Estimated by a model fitted to DFT

| compound | symmetry | case | method | remark | result |
|---|---|---|---|---|---|
| β-Ga2O3 | C2/m | Se replacing an O atom paired with the O vacancy | ML-estimated HSE06 | - | binding energy, neutral complex from neutral partners 0.35 eV |
| GaAs | F-43m | S atom at an interstitial site with charge -2, zinc-blende | ML-r2SCAN | - | migration energy 1 eV |
| cubic Y2O3 | Ia-3 | Ba at a site normally held by Y and a single Ga atom replacing O side by side | ML-predicted HSE06 | - | complex binding energy, Ba_Y(-1) + Ga_O(+1) → Ba_Y–Ga_O(0) 0.9 eV |
| hexagonal BN | - | complex of a F atom occupying a N site and substitutional S on the N sublattice | ML-HSE06 | - | binding energy (positive if they attract) (Fermi level at mid-gap) 0.51 eV |
| α-Al2O3 | - | interstitial Li directly beside a single Cl interstitial | estimated HSE06 | - | binding energy (positive if they attract) (Cl_i(-1) + Li_i(-1) → Cl_i–Li_i(-2)) 0.59 eV |
| fluorite CaF2 | - | Y_Ca-C_i complex | ML-estimated HSE06 | - | binding energy (positive if they attract) (between neutral defects) 3.73 eV |
| baddeleyite-type HfO2 | - | Mn_Hf-S_O complex | estimated HSE06 | shallow levels aren't counted | E(+5/+4) − E_VBM 1.13 eV |
| rutile TiO2 | - | Sn_Ti-Cr_i pair | ML-HSE06 | shallow levels aren't counted | transition level above valence band (+3/+2) 1.65 eV |
| α-quartz SiO2 | - | Ag_Si-K_i complex | estimated HSE06 | shallow levels aren't counted | transition level above valence band (-1/-2) 4.02 eV |
| cubic ZnS | - | Nb substituting for Zn next to an Y atom occupying a Zn site | estimated HSE06 | shallow levels aren't counted | transition level above valence band (+2/+1) 2.1 eV |
| 3C-SiC | - | As_C substitution next to Cl at a C site | ML-estimated HSE06 | shallow levels aren't counted | ε(+3/+2) above the valence band maximum 1.27 eV |
| crystalline InGaZnO4, with Ga and Zn ordered in rows | - | nearest-neighbor pair of a Mn_i interstitial and iodine in place of one oxygen atom | ML-predicted HSE06 | shallow levels aren't counted | transition level above valence band (+4/+3) 0.65 eV |
| GeO2 | - | interstitially diffusing B in the -1 charge state, α-quartz | ML-r2SCAN | - | migration energy 2.19 eV |
| ZrO2 | P42/nmc | W migration by the interstitial mechanism, tetragonal, charge +4 | ML-HSE06 | - | migration barrier 2.58 eV |
| wurtzite AlN | - | Mg_Al-Re_Al complex | estimated HSE06 | shallow levels aren't counted | 0/-1 transition level relative to the CBM (downward) 1.77 eV |
| β-Si3N4 | P63/m | Fe_Si-V_N complex | ML-HSE06 | shallow levels aren't counted | (0/-1) level measured from the valence band maximum 2.42 eV |